Output of a DFT surrogate for real and hypothetical materials (not first-principles results).

Calculations on amorphous Si75Ni25 oxynitride with 60% N with ML-r2SCAN with HSE06's shift (remark: a learned potential made the glass; this method failed a lab check) yield an estimated optical band gap E_g from the Tauc plot of 3.85 eV. Calculations on a-SiO₂-ZrO₂-Ta₂O₅ (32.4 mol% ZrO₂ and 15.6 mol% Ta₂O₅, balance SiO₂) with ML-r2SCAN with HSE06's shift (remark: a learned potential made the glass; this method failed a lab check) yield an estimated optical band gap E_g from the Tauc plot of 5.20 eV. Calculations on a-Mg₇₄Se₁₆In₁₀ with ML-r2SCAN with HSE06's shift (remark: a learned potential made the glass; this method failed a lab check) yield an estimated optical band gap E_g from the Tauc plot of 1.90 eV. With ML-r2SCAN with HSE06's shift, we obtain for amorphous Hf59Zr21Al16Ca4 oxide (remark: a learned potential made the glass; this method failed a lab check) an estimated optical band gap E_g from the Tauc plot of 5.39 eV. With ML-r2SCAN with HSE06's shift, we obtain for a-SiO₂-Ta₂O₅-WO₃ (24.2 mol% Ta₂O₅ and 21.1 mol% WO₃, balance SiO₂) (remark: a learned potential made the glass; this method failed a lab check) an estimated optical band gap E_g from the Tauc plot of 4.50 eV. Calculations on a-Se₈₃Zr₁₇ with ML-r2SCAN with HSE06's shift (remark: a learned potential made the glass; this method failed a lab check) yield an estimated optical band gap E_g from the Tauc plot of 1.46 eV. Calculations on a-Al₂O₃-SiO₂-HfO₂ (28 mol% HfO₂ and 27.4 mol% Al₂O₃, balance SiO₂) with ML-r2SCAN with HSE06's shift (remark: a learned potential made the glass; this method failed a lab check) yield an estimated optical band gap E_g from the Tauc plot of 6.09 eV. Calculations on a-Ti₀.₅₈Hf₀.₃₆Si₀.₀₆OxNy (N/(N+O) = 0.5) with ML-r2SCAN with HSE06's shift (remark: a learned potential made the glass; this method failed a lab check) yield an estimated optical band gap E_g from the Tauc plot of 3.02 eV.